Rough figures, taken from calculations and perturbed at random

At the approximate HSE06 level, N on O's site next to a vacancy of O in θ-Al2O3 [C2/m] (remark: a lower state of N_O–v_O(+2) may be missing) shows an Ec − ε(1+/2+) of 5.45 eV.

According to approximate HSE06, a defect pair of a titanium substitutional on gallium and the hydrogen interstitial (Ti_Ga–H_i) in β-Ga2O3 [#12] has an Ec − ε(1+/2+) of 1.27 eV.

At the approximate HSE06 level, a defect pair of substitutional germanium and substitutional silicon (GeC–SiC) in diamond (C) shows an Ec − ε(0/1+) of 4.78 eV.

At the approximate HSE06 level, a defect pair of a boron substitutional on silicon and a phosphorus substitutional on silicon (BSi–PSi) in beta-Si3N4 (remark: some electrons of B_Si–P_Si(-4) may be the host's own; B_Si–P_Si(-4) may not be converged) shows an Ec − ε(4-/2-) of -0.28 eV.